Calculated results with some random noise added

compound; space group; system; theory; result
zinc-blende GaAs; -; Mg occupying one Ga site and Ga substituting for As on neighbouring sites; approximate HSE06; location of ε(-1/-2) above the valence band edge 1.19 eV
HfZrO4; Pc; nearest-neighbor pair of Ta on the Hf site and Al substituting for Zr, an ordered alloy; approximate HSE06; transition level above valence band (-1/-2) 4.59 eV
4H-SiC; -; silicon atom occupying a carbon site; approximate HSE06; ε(+1/0) − E_V 0.86 eV
2H-WSe2; P63/mmc; phosphorus on the selenium site; approximate HSE06; 0/-1 level relative to the VBM 0.21 eV